Learned estimates of DFT results for known or invented materials (not calculations).

When monolayer MoSe2 on Pb(110) is calculated with ML-r2SCAN+rVV10, the unrelaxed work of separation is 0.43 J/m². We ran ML-r2SCAN+rVV10 on the RuAl(110)/ML TiS₃ junction and found that its unrelaxed work of separation is 3.17 J/m². We ran ML-r2SCAN+rVV10 on the Ni(100)/ML HfS₂ junction and found that its unrelaxed work of separation is 1.76 J/m². We ran ML-r2SCAN+rVV10 on the Fe(110)/ML MoSSe (S side down) junction and found that its unrelaxed work of separation is 1.65 J/m². When monolayer GaSe on Ru(0001) is calculated with ML-r2SCAN+rVV10, the unrelaxed work of separation is 1.14 J/m². When monolayer MoTe2 on HfSiS is calculated with ML-r2SCAN+rVV10, the unrelaxed work of separation is 0.32 J/m². We ran ML-r2SCAN+rVV10 on the Cu(110)/ML InSe junction and found that its unrelaxed work of separation is 0.86 J/m². When the Cu(111)/ML antimonene junction is calculated with ML-r2SCAN+rVV10, the unrelaxed work of separation is 1.23 J/m². When monolayer SnS2 on PdTe2 is calculated with ML-r2SCAN+rVV10, the unrelaxed work of separation is 0.24 J/m². We ran ML-r2SCAN+rVV10 on the Ti(10-11)/ML Bi₂Se₃ junction and found that its unrelaxed work of separation is 5.96 J/m². When the Al(110)/ML PtS₂ junction is calculated with ML-r2SCAN+rVV10, the unrelaxed work of separation is 1.01 J/m². When monolayer Sb2Te3 on WSi2(110) is calculated with ML-r2SCAN+rVV10, the unrelaxed work of separation is 1.38 J/m². When the Ag(110)/ML antimonene junction is calculated with ML-r2SCAN+rVV10, the unrelaxed work of separation is 0.91 J/m². We ran ML-r2SCAN+rVV10 on the TiSe₂/ML SnS junction and found that its unrelaxed work of separation is 0.35 J/m². We ran ML-r2SCAN+rVV10 on the Pd(110)/ML PtTe₂ junction and found that its unrelaxed work of separation is 2.11 J/m². We ran ML-r2SCAN+rVV10 on the ZrC(100)/ML Bi₂Se₃ junction and found that its unrelaxed work of separation is 0.57 J/m². We ran ML-r2SCAN+rVV10 on the VTe₂/ML InSe junction and found that its unrelaxed work of separation is 0.25 J/m². We ran ML-r2SCAN+rVV10 on the Mg(0001)/ML SnSe₂ junction and found that its unrelaxed work of separation is 6.53 J/m². When the Al(111)/ML HfS₂ junction is calculated with ML-r2SCAN+rVV10, the unrelaxed work of separation is 0.51 J/m². We ran ML-r2SCAN+rVV10 on monolayer ZrSe2 on NbN(100) and found that its unrelaxed work of separation is 1.42 J/m². When the ZrSiS/ML BiOCl junction is calculated with ML-r2SCAN+rVV10, the unrelaxed work of separation is 0.23 J/m². When monolayer GaSe on Cu3Au(111) is calculated with ML-r2SCAN+rVV10, the unrelaxed work of separation is 0.56 J/m². When the TiS₂/ML ZrNCl junction is calculated with ML-r2SCAN+rVV10, the unrelaxed work of separation is 0.23 J/m². We ran ML-r2SCAN+rVV10 on the PdBi₂/ML GaS junction and found that its unrelaxed work of separation is 0.25 J/m². When the Re(0001)/ML antimonene junction is calculated with ML-r2SCAN+rVV10, the unrelaxed work of separation is 1.57 J/m². When the NbC(100)/ML HfSe₂ junction is calculated with ML-r2SCAN+rVV10, the unrelaxed work of separation is 0.84 J/m². We ran ML-r2SCAN+rVV10 on the Rh(111)/ML MoSSe (S side down) junction and found that its unrelaxed work of separation is 1.65 J/m². When the Td-WTe₂/ML WSSe (S side down) junction is calculated with ML-r2SCAN+rVV10, the unrelaxed work of separation is 0.26 J/m². We ran ML-r2SCAN+rVV10 on the Fe(110)/ML WSi₂N₄ junction and found that its unrelaxed work of separation is 0.44 J/m². We ran ML-r2SCAN+rVV10 on the Nb(100)/ML phosphorene junction and found that its unrelaxed work of separation is 6.38 J/m². When the Pb(110)/ML GaTe junction is calculated with ML-r2SCAN+rVV10, the unrelaxed work of separation is 0.32 J/m². When the Zn(0001)/ML MoTe₂ junction is calculated with ML-r2SCAN+rVV10, the unrelaxed work of separation is 0.47 J/m².